Estimates for ideal, clean interfaces

Compound; Functional; Remark; Work of interfacial separation [J/m²]
R-3m Bi(01-12) on P63/mmc Hf(10-10); ML-r2SCAN+rVV10; -; 2.54
cubic zinc rhodium oxide (100)/tetragonal actinium oxybromide (001); ML-r2SCAN+rVV10; -; 1.29
trigonal titanium ditelluride (0001)/tetragonal terbium oxytelluride (101); ML-r2SCAN+rVV10; this method failed a lab check: work of separation; 0.5
P63/mmc V2AlC(0001) on Pm-3m SrMg(100); ML-r2SCAN+rVV10; -; 2.43
hexagonal strontium(10-11)/cubic thorium mononitride (100); ML-r2SCAN+rVV10; -; 1.02
orthorhombic chrome carbide (001)/cubic potassium magnesium hydride (100); ML-r2SCAN+rVV10; this method failed a lab check: work of separation; 1.12
hexagonal erbium(0001)/trigonal tantalum hemicarbide (0001); ML-r2SCAN+rVV10; -; 3.6
trigonal silver subfluoride (10-10)/tetragonal tantalum tetratelluride (100); ML-r2SCAN+rVV10; -; 0.76